Estimated by a model fitted to DFT

R-3m NaInSe2(10-11) on P4/nmm LaCuOS(001) by ML-predicted r2SCAN+rVV10 => ideal work of separation 0.96 J/m²
P4/mcc TaTe4(100) on Pm-3m Ca3SnO(100) by ML-predicted r2SCAN+rVV10 (remark: this method failed a lab check: work of separation) => ideal work of separation 0.96 J/m²
P4/mbm V3B2(100) on P4/mmm MnAl(001) by ML-predicted r2SCAN+rVV10 => ideal work of separation 5.19 J/m²
P-3m1 Ta2C(0001) on I-4 Cu2ZnSnS4(100) by ML-predicted r2SCAN+rVV10 (remark: this method failed a lab check: work of separation) => ideal work of separation 2.99 J/m²
VNi3(001) on CoPt(001) by ML-predicted r2SCAN+rVV10 => ideal work of separation 5.26 J/m²
K(100) on Zr2InN(0001) by ML-predicted r2SCAN+rVV10 => ideal work of separation 1.06 J/m²
P-3m1 Li2CeP2(0001) on P-3m1 MgCl2(0001) by ML-predicted r2SCAN+rVV10 => ideal work of separation 0.21 J/m²
TiTc(110) on Ca4P2O(101) by ML-predicted r2SCAN+rVV10 (remark: this method failed a lab check: work of separation) => ideal work of separation 1.88 J/m²
NbTe2(10-1) on MnPt(101) by ML-predicted r2SCAN+rVV10 => ideal work of separation 1.16 J/m²
In(101) on HfGeO4(001) (scheelite structure) by ML-predicted r2SCAN+rVV10 (remark: this method failed a lab check: a work of adhesion's change between two substrates) => ideal work of separation 0.46 J/m²
SiO2(110) [I-42d] on RbLuO2(10-14) by ML-predicted r2SCAN+rVV10 => ideal work of separation 1.99 J/m²
Ta5Ge3(110) on LiI(110) by ML-predicted r2SCAN+rVV10 (remark: this method failed a lab check: work of separation) => ideal work of separation 0.89 J/m²
Zr5Te4(100) on CaMg2As2(0001) by ML-predicted r2SCAN+rVV10 (remark: this method failed a lab check: work of separation) => ideal work of separation 0.39 J/m²
Lu(0001) on cubic NbN(100) by ML-predicted r2SCAN+rVV10 => ideal work of separation 3.1 J/m²
Ir2Si(010) on RbIO3(11-20) by ML-predicted r2SCAN+rVV10 (remark: this method failed a lab check: work of separation) => ideal work of separation 1.06 J/m²
Fm-3m Cu(110) on P4/mbm Mo3B2(110) by ML-predicted r2SCAN+rVV10 => ideal work of separation 3.94 J/m²